According to ML-r²SCAN, Li4AlBi3O8 (C2/m) has an effective mass of a hole (m*_h) of 1.05 mₑ.